ML-r2SCAN gives Sr$_2$Y$_2$Mn$_3$P$_3$Rh$_5$ (space group Amm2) a bare plasma frequency ω$_{pl}$ of 2.01 eV.
ML-r2SCAN gives La$_3$YAl$_3$Cu$_3$Ag (space group F$\bar{4}$3m) a bare plasma frequency ω$_{pl}$ of 2.73 eV.
ML-r2SCAN predicts that NbCo2B4 (space group Immm) has a bare plasma frequency ω$_{pl}$ of 4.04 eV.
ML-r2SCAN predicts that MnCu6Sn4Au8 (space group C2/m) has a bare plasma frequency ω$_{pl}$ of 5.26 eV.
ML-r²SCAN+rVV10 predicts that La6SeCl8 (space group R-3) has a bare plasma frequency ω$_{pl}$ of 1.59 eV.
ML-r2SCAN gives Li$_6$La$_6$B$_5$C$_6$ (space group P2$_1$/c) a bare plasma frequency ω$_{pl}$ of 1.80 eV.
ML-r2SCAN gives Ca$_6$Cd$_5$In (space group Cmmm) a bare plasma frequency ω$_{pl}$ of 4.81 eV.
ML-r2SCAN predicts that UNb$_6$Zn$_3$GeSe$_{15}$ (space group C2/m) has a bare plasma frequency ω$_{pl}$ of 1.10 eV.
ML-r2SCAN predicts that LiMnFe$_2$Co$_7$GeB$_8$ (space group Pmmn) has a bare plasma frequency ω$_{pl}$ of 2.25 eV.
ML-r2SCAN gives Ni5CuZn6 (space group Immm) a bare plasma frequency ω$_{pl}$ of 5.98 eV.
ML-r2SCAN predicts that Y$_2$FeW$_3$O$_{12}$ (space group R$\bar{3}$m) has a bare plasma frequency ω$_{pl}$ of 1.31 eV.
ML-r2SCAN gives HfNi$_4$Sn$_2$P$_2$Au (space group C2/m) a bare plasma frequency ω$_{pl}$ of 3.69 eV.
ML-r2SCAN predicts that IrPdGa$_5$ (space group P4/mmm) has a bare plasma frequency ω$_{pl}$ of 6.12 eV.
ML-r2SCAN predicts that Ir$_3$Y$_3$MgO$_8$ (space group R$\bar{3}$m) has a bare plasma frequency ω$_{pl}$ of 3.01 eV.
ML-r2SCAN predicts that Ca7Zr10 (space group R-3m) has a bare plasma frequency ω$_{pl}$ of 1.74 eV.
ML-r²SCAN, from the Fermi surface gives La21Sn7W8N8 (space group P1) an average plasma frequency of 1.26 eV.